BaAgSb$_2$ (Cmcm); ML-r²SCAN+rVV10; density of states at the Fermi energy including spin-orbit interaction: 0.35 per eV per atom
Ba$_3$Mg$_8$Sc$_2$Mn$_3$Te$_{17}$ (C2/c); ML-r²SCAN+SOC; valence-band spin-splitting strength α$_v$: 0.000 eV Å
Ca4Zn3Ge (Pmm2); ML-r²SCAN+rVV10; ρ: 3.5 g cm⁻³
Na$_7$Au$_9$S$_8$ (C2); ML-r²SCAN; maximum e$_{31}$,f: 0.10 C/m2
Fe$_2$ZrF$_6$ (C2/m); ML-r²SCAN+rVV10; predicted E$_g$ (direct): 0.9 eV
BaBe$_3$O$_4$ (P1); ML-r²SCAN shifted to the HSE06 gap; n(0): 1.7
Pr$_7$Ag$_2$Se$_2$ (Pmmm); ML-r²SCAN; elastic stiffness constant C$_{12}$: 38 GPa
TaMnO4 (Cmmm); ML-r²SCAN+U; electron effective mass along c: 1.3 m_e
PbS (Fm-3m), Tl on Pb's site, in the growth that favours it most; ML-r²SCAN+rVV10 with HSE06 band edges (remark: further charges may be stable); charge-state -1 formation energy (E$_F$ at the VB maximum): 0.2 eV
Mg$_5$ZrAu$_6$ (Immm); ML-r²SCAN; square root of the mean-square Fermi velocity: 7.0 ×10⁵ m/s
Gd4S4Se3 (Amm2); ML-r²SCAN; Debye-averaged speed of sound: 2.5 km s⁻¹
InGaAsP (R3m), at 300 K; ML-r²SCAN+rVV10; κ$_L$: 23 W/mK
GeS2 (I-42d), at 300 K; ML-r²SCAN+rVV10; median phonon lifetime (heat-carrying modes): 16 ps
monoclinic TlLi₂RbCl₆ (C2, no. 5); ML-r²SCAN+SOC; spin splitting Δ$_{CB}$: 0 meV
Fr$_3$HBrCl (P2$_1$/m); ML-r²SCAN+rVV10 shifted to the HSE06 gap; n(0): 1.7
C16H12N4S2 (P-1); ML-HSE; n$_{max}$ − n$_{min}$: 0.47